{"formula": "non-crystalline Si₀.₈₃Sr₀.₁₇O₁.₇N₀.₀₉", "xc": "ML-DFT (r2SCAN)", "remark": "a learned potential made the glass", "formation energy [eV/atom]": -2.87}
{"formula": "Hf2 O6 Sn1", "sg": "P2₁/c, No. 14", "xc": "ML-DFT (r2SCAN)", "ε_s": 17.5}
{"formula": "NdCrOS2", "sg": "C2/m", "case": "(111) surface, from the bulk band edges", "xc": "ML-DFT (r2SCAN)", "remark": "4f levels left out", "valence band maximum below the vacuum level [eV]": 4.90}
{"formula": "monoclinic CuAl(001) on a tetragonal Ti₂N(110) substrate", "xc": "ML-r²SCAN+rVV10", "remark": "this method failed a lab check", "work of separation [J/m2]": 4.00}